A fitted model's guesses for known or invented materials (not calculations).

Crystal & Symmetry & System & Theory & Remark & Result \\
\hline
PdCuAu5 & #65 & - & ML-DFT (r2SCAN) & - & predicted band-gap energy 0.0 eV \\
Hf6ZnIn5 & P-3m1 & - & ML-DFT (r2SCAN) & - & E_form -0.2 eV/atom \\
K3TaTeSe3 & #160 & Te and K on each other's sites, charge: 0 & ML-r2SCAN+rVV10 & - & antisite pair formation energy (nearby sites) 2.6 eV \\
InCuZn2O4 & #121 & - & ML-DFT (r2SCAN) & - & predicted band-gap energy 0.0 eV \\
a-B19Cu53Fe28 & - & - & ML-DFT (r2SCAN) & a learned potential made the glass & gravimetric density 8.0 g/cm³ \\
La3BS2(0 1 0) slab & #71 & - & ML-DFT (r2SCAN) & - & γ_surf 0.6 J/m^2 \\
V3GeAs & #63 & Ge and V on each other's sites, charge: 0 & ML-DFT (r2SCAN) & - & antisite pair formation energy (nearby sites) 3.1 eV \\
non-crystalline Te65Y35 & - & - & ML-r2SCAN+rVV10 & a learned potential made the glass & ΔE_f -1.1 eV/atom \\
amorphous Co86Zr8Ta6 & - & - & ML-DFT (r2SCAN) & a learned potential made the glass & ΔE_f 0.0 eV/atom \\
HfTa2W4(1 0 1) slab & #42 & - & ML-DFT (r2SCAN) & - & electron work function 4.0 eV \\
I4/mmm In(101) on Cmcm InBr(010) & - & - & ML-r2SCAN+rVV10 & this method failed a lab check & work of separation per unit area 0.4 J/m^2 \\
Be4HgTe2S2 & #9 & - & ML-r2SCANh & - & low-frequency dielectric constant 10 \\